Estimated by a model fitted to DFT

Compound & Space group & Case & Method & Remark & Result \\
\hline
monoclinic HfO2 & - & K on the Hf sublattice and an empty Hf lattice site on neighbouring sites & surrogate HSE06 & - & neutral complex dissociation energy 2.53 eV \\
wurtzite GaN & P63mc & interstitial Na beside an In atom occupying a Ga site & ML-predicted HSE06 & - & binding energy with pair and constituents neutral 0.07 eV \\
3C-SiC & F-43m & As at a site normally held by C as a nearest neighbour of Si at a site normally held by C & ML-HSE06 & - & reaction energy gain for As_C(+1) + Si_C(+1) → As_C–Si_C(+2) -0.18 eV \\
ZrO2 & - & 0 state of Se_O–V_O pair, monoclinic & ML-predicted r2SCAN & - & migration barrier 2.84 eV \\
θ-Al2O3 & C2/m & Hf_Al substitution next to an extra, interstitial N atom & ML-HSE06 & shallow levels aren't counted & E_C − ε(+1/0) 4.56 eV \\
low quartz (SiO2) & - & Zr on the Si sublattice directly beside C at an interstitial site & ML-estimated HSE06 & - & binding energy associated with Zr_Si(0) + C_i(-1) → Zr_Si–C_i(-1) 1.1 eV \\
HfZrO4 & Pc & V_Zr-V_Zr pair, an ordered alloy & ML-HSE06 & shallow levels aren't counted & -4/-6 level relative to the VBM 2.48 eV \\
bixbyite In2O3 & - & gallium on the indium site next to a Be_i interstitial & ML-HSE06 & - & Fermi-level-dependent binding energy at the host's own trapped hole's level 0.28 eV \\
bulk 2H-WS2 & - & La substituting for W next to one Fe atom in an interstitial position & surrogate HSE06 & shallow levels aren't counted & +1/0 thermodynamic level (from VBM) 0.3 eV \\
wurtzite AlN & - & Ge on Al's site next to Nb on Al's site & estimated HSE06 & - & binding energy for Ge_Al(+1) + Nb_Al(0) → Ge_Al–Nb_Al(+1) 0.13 eV \\
zinc-blende GaAs & - & single N interstitial directly beside Si on the As sublattice & ML-predicted HSE06 & shallow levels aren't counted & transition level above valence band (-1/-2) 1.22 eV \\
A-type La2O3 & - & B on La's site next to interstitial O & ML-estimated HSE06 & - & fixed-charge binding energy for B_La(+1) + O_i(+2) → B_La–O_i(+3) 0.32 eV \\
monoclinic Ga2O3 & - & La on the Ga sublattice directly beside Cu at a site normally held by Ga & ML-predicted HSE06 & shallow levels aren't counted & +1/0 charge-state transition energy above the VBM 0.76 eV \\